Surrogate-model predictions

{"compound": "TaN(101̄1) [P6̄m2] on top of CsN₃(110)", "method": "ML-r²SCAN+rVV10", "remark": "this method failed a lab check: work of separation", "work of separation [J m⁻²]": 0.93}
{"compound": "V₃Ge(100) on top of Cu(100)", "method": "ML-r²SCAN+rVV10", "work of separation [J m⁻²]": 3.19}
{"compound": "P4/nmm LaCuOSe(102) on Pm-3m BaZrO3(110)", "method": "ML-r²SCAN+rVV10", "work of separation [J m⁻²]": 1.28}
{"compound": "Be(0001)/polar orthorhombic hafnia-type HfO₂(110)", "method": "ML-r²SCAN+rVV10", "remark": "this method failed a lab check: a work of adhesion's change between two substrates", "work of separation [J m⁻²]": 1.57}